compound & space group & case & functional & remark & result \\
\hline
YFe5As & P4/nmm & - & ML-r²SCAN & - & estimated bandgap energy 0.0 eV \\
TiP4Pb3Se2O13 & P21/c & (111) surface, from the bulk band edges & ML-HSE06 & - & VBM depth below vacuum 6.8 eV \\
Pu5Ga3 & I4/mcm & (101) facet & ML-r²SCAN & - & workfunction 3.1 eV \\
MgHfIrAl & F-43m & at 300 K & ML-r²SCAN & - & lattice thermal conductivity without isotope scattering 9 W/m·K \\
1L-SnS/Cu(111) interface & - & - & ML-r2SCAN+rVV10 & - & work per unit area to rigidly separate the interface 1.0 J/m² \\
C15H21Br3 & R3 & - & ML-r2SCAN+rVV10 & - & estimated bandgap energy 4.4 eV \\
WMo3Se2S6 & P2/m & - & ML-r2SCAN+rVV10 & - & bulk modulus B0 56 GPa \\
NaCuIn2Te4 & I-4 & - & ML-r²SCAN & - & estimated bandgap energy 0.8 eV \\
non-crystalline 94ZnO-6SiO2 (mol%) & - & - & ML-r2SCAN+rVV10 & a learned potential made the glass & Young's modulus 86 GPa \\
Rh(001) on TaN(110) (rock salt structure) & - & - & ML-r2SCAN+rVV10 & this method failed a lab check & ideal work of separation 5.0 J/m² \\
Lu3PtGa5O14 & P321 & - & ML-r²SCAN & - & conduction-band effective mass 4 m_0 \\
Ag(Se) alloy at 500 K & - & - & ML-r²SCAN & - & ΔG_seg (bulk → GB) -0.3 eV \\
amorphous Ge43In30As7Se20 & - & - & ML-r2SCAN+rVV10 & a learned potential made the glass & Young's modulus 52 GPa \\
Ca2MgPt3Al4 & P-4m2 & - & ML-r²SCAN & - & estimated bandgap energy 0.0 eV \\
Sr6LaAlO5 & C2/m & - & ML-HSE06 & - & estimated bandgap energy 0.0 eV \\
film of cubic HfB12(100) on hexagonal ScTe(10-11) & - & - & ML-r2SCAN+rVV10 & this method failed a lab check & ideal work of separation 2.8 J/m² \\